Machine-learned estimates follow: all values approximate what the named method would give, and none is a calculation or measurement. Some random noise has been added.

ML-estimated HSE06 defect-defect binding energy for the 1NN complex of a single F atom replacing Ge with substitutional vanadium on the Ge site in Ge (remark: all defects neutral): 1.52 eV.
Evaluating the impurity-modified work of separation for an interface holding C at a coverage of 0.56 ML between Ce(111) and delafossite-type PtCoO2(11-20) (remark: not checked against measurements) with ML-estimated r2SCAN gives 4.0 J/m2.
For the work of separation (relaxed, with the impurity staying on whichever surface gives the lower energy) for a film of Au(111) on LaScO3(001) (orthorhombic perovskite structure) with F at a dose of 1.1e15 cm^-2 at the interface (remark: not checked against measurements), the ML-estimated r2SCAN value is 0.73 J/m2.
Estimated neutral-pair binding energy for SrTiO3 with the Re_Sr substitutional defect sitting right next to W substituting for Ti (ML-estimated HSE06): about 2.2 eV.
For the amorphous Al0.6Si0.4O1.7/Si(001) heterointerface hosting substitutional Te (remark: an idealized interface; a learned potential made the glass), ML-estimated r2SCAN gives the bulk-to-interface segregation energy as -1.3 eV.
Estimated work of separation after relaxation for MoB(112) (α-MoB structure) coated with AgMg(110), with Si at a coverage of 0.85 ML at the boundary (remark: not checked against measurements) (ML-estimated r2SCAN): 1.4 J/m2.
In the case of B on a host lattice site sitting between the Fe3Si film and the Si(111) surface (remark: an idealized interface), the bulk-to-interface transfer energy (dopant energy at the best interface site minus that in the semiconductor) from ML-estimated r2SCAN is -0.2 eV.
For reference, the ML-estimated HSE06 pair binding strength (energy by which the neutral pair lies below its separate neutral constituents) for InGaAs2 (P-4m2) with the Br_As substitutional defect sitting right next to an extra Na atom between lattice sites is 0.52 eV.
The ML-estimated r2SCAN+rVV10 value of the interfacial work of separation (both surfaces relaxed, impurity retained by the one that binds it more strongly) for RuAl(110) on CrB-type TaB(111) with 5.9e14 atoms/cm² of N trapped beneath the film (remark: this method has passed no lab check, and failed one on pairs that react) is about 3.1 J/m².
ML-estimated HSE06 predicts the full dissociation energy (cost of separating the cluster into a vacancy and individual dopants, all neutral) for the Be2Se2V complex in Si to be 8.8 eV.
Using ML-estimated HSE06, we find that the neutral complex binding energy for an interstitial Nb atom next to the Ti_i defect in cubic BN is about 4.3 eV.
The ML-estimated r2SCAN data give the interfacial dopant segregation energy for a single Ge atom replacing Si at the junction of amorphous Nb2O5 and Si(001) (remark: an idealized interface; a learned potential made the glass) as about 0.2 eV.
